Rough figures, taken from calculations and perturbed at random.

Evaluating the pairing energy (positive if bound) for neutral pair from neutral constituents for Y incorporated on the Zr sublattice next to Mg incorporated on the Zr sublattice (YZr–MgZr) in monoclinic zirconia with approximate hybrid DFT (HSE06) gives about 0.53 eV.
Next is Fm-3m PbSe(111) on Immm Li2PdO2(001), where approximate r²SCAN+rVV10 with HSE06 band edges puts the valence band discontinuity ΔEv (positive if higher in PbSe) at 1.1 eV.
The value we adopt for the approximate DFT (r2SCAN) charge-state transition level (2-/-) referenced to the VBM of interstitial C in C (Fd-3m) is about 4.25 eV.
Question: For the Al0.25Ga0.75N/GaN(0001) heterojunction with an interfacial Te_N defect (incorporated dose: 2.85x10^14 at/cm2), what is the band offset shift (Al0.25Ga0.75N − GaN) in approximate DFT (r2SCAN)? Answer: about 0.16 eV.
The approximate hybrid DFT (HSE06) functional places the partition energy in Al0.5Ga0.5As relative to GaAs for the Al0.5Ga0.5As/GaAs(001) heterojunction with an interfacial Bi_As defect (incorporated dose: 1.56x10^14 at/cm2) at 0.1 eV.
According to approximate DFT (r2SCAN), the E_seg per defect for a (10-14) grain boundary in Ru with C in hole 1 and O in hole 2 and C in hole 3 equals about -1.2 eV.
